| crystal | symmetry | system | functional | remark | result |
|---|---|---|---|---|---|
| a-Al<sub>0.67</sub>Sc<sub>0.26</sub>Ge<sub>0.07</sub>O<sub>1.535</sub> | - | - | an ML model of a learned potential | - | mass per unit volume 3.26 g cm⁻³ |
| BaTeS<sub>2</sub> | P-42<sub>1</sub>m | (101) slab | ML-r2SCAN+rVV10 | - | E<sub>vac</sub> − E<sub>VBM</sub> 4.73 eV |
| RhCu2Al7 | P4/mnc | (111) surface | ML-r2SCAN | - | work function Φ 4.23 eV |
| Sc<sub>4</sub>SnS<sub>2</sub> | R-3m | S vacancy diffusion, path: the easiest | ML-r2SCAN on a learned potential's paths | - | migration energy 2.44 eV |
| Fe<sub>3</sub>PtC | Amm2 | (111) slab | ML-r2SCAN | - | E<sub>surf</sub> 2.01 J/m2 |
| cadmium telluride (100) covered by Ni<sub>3</sub>Ge(110) | - | - | ML-r2SCAN+rVV10 with HSE06 band edges | this method failed a lab check | barrier height Φ<sub>Bn</sub> 0.49 eV |
| Rh(111) on OsB2(110) (ruthenium diboride structure) | - | - | ML-r2SCAN+rVV10 | this method failed a lab check | work of separation 4.60 J/m2 |
| Cu<sub>2</sub>CdGe<sub>4</sub>S<sub>10</sub> | I-42d | (321) slab | ML-r2SCAN | - | E<sub>surf</sub> 0.49 J/m2 |
| Sm4Y9Cu3B8 | P-4m2 | (110) surface | ML-r2SCAN | - | E<sub>surf</sub> 1.14 J/m2 |
| ScInN2 | Pmc21 | N vacancy | ML-DD-RSH-CAM | further charges may be stable | (0/−1) acceptor level above the valence band 2.83 eV |
| copper(111)/1L MoSi<sub>2</sub>N<sub>4</sub> junction | - | - | ML-r2SCAN+rVV10 with HSE06 band edges | this method failed a lab check | barrier height Φ<sub>Bn</sub> 0.60 eV |
| Sc<sub>2</sub>TiO<sub>5</sub> | Pnma | - | ML-r2SCAN | - | clamped-ion dielectric permittivity ε(∞) 4.99 |